Estimates, from a fitted model

Columns: ML-estimated indentation hardness [gigapascals]; ML-estimated Hill shear modulus [GPa]; ML-estimated volume per atom [Å^3]; ML-estimated Debye temperature Θ_D [K]; ML-estimated formation enthalpy [eV/atom]
CuSeO4 = 3.71 29.1 12.29 341 -0.82
GeMoTiVSe = 5.9 74 15.76 367 -0.66
BiLi9Te6 (I4/mcm) = 1.20 14.1 24.2 206 -0.92
Nd0.2Y0.8FeB4 = 20.8 156 9.90 759 -0.61
SrPr0.92Ce0.08CuS3 = 2.81 31.3 22.6 286 -1.91
Co3Ge = 5.2 67 11.36 391 -0.13
Sn0.9966Te0.3Se0.7 = 0.80 18.3 28.8 193 -0.40
BaO6 = 1.66 10.2 15.70 221 -0.81
FeRhNiSr = 3.25 30.1 18.57 228 -0.16
Pt0.4Rh0.6 = 1.03 121 14.29 381 -0.02
Sr0.3Ba0.7Pb3 = 0.94 16.6 32.6 129 -0.45
GeMoN = 12.0 137 12.50 547 -0.30
Al2C = 10.0 98 12.27 781 -0.19
Mn3Ca3As4O16 (P21/c) = 4.37 41.2 13.01 428 -2.25
In12S = 0.58 9.7 26.5 126 -0.11
Si3Rh7 = 8.2 87 13.22 375 -0.68
Ta4HfO5 = 13.5 124 12.02 403 -2.36
V2N = 12.6 139 10.57 675 -0.95
Ti0.88In0.12 = 4.19 49.2 17.88 374 -0.11
NiP2O6 = 7.2 51 11.40 557 -2.20
Y4Se3 = 3.17 35.1 25.0 270 -1.73
AlTi2Ge3 = 6.4 84 16.02 480 -0.52
PdTi4B3 = 19.5 137 11.77 674 -0.86
Rh2TmGe2 (I4/mmm) = 5.2 62 16.97 311 -0.89
VGe2 = 7.1 107 14.89 492 -0.17
DyAl6 = 3.48 43.9 18.87 427 -0.27
Yb4Sr3O9 = 7.2 59 14.79 382 -3.53
Cr7Sc3 = 4.98 48.6 15.33 421 0.01
CoFeN2 = 6.9 63 10.04 477 -0.11
Zr0.25Nd0.75N0.935 = 13.4 98 15.48 446 -1.78
PrAl8Si0.48Au4.52 (P4/mmm) = 6.0 51 17.74 310 -0.48
Bi2.92Pb0.02Te0.404Ni0.606Se1.73S0.32 = 1.21 17.4 27.3 149 -0.24